Compound & Functional & Remark & W_sep [J/m2] \\
\hline
Fm-3m HfO2(111) on P-3m1 MgO2H2(0001) & ML-r²SCAN+rVV10 & this method failed a lab check & 0.4 \\
ferroelectric orthorhombic ZrO2(100)/V5Si3(100) junction & ML-r²SCAN+rVV10 & this method failed a lab check & 2.6 \\
FeSi(110)/PbSe(100) junction & ML-r²SCAN+rVV10 & this method failed a lab check & 1.3 \\
Fm-3m Rh(110) on Pbam Ru5Si3(010) & ML-r²SCAN+rVV10 & this method failed a lab check & 5.2 \\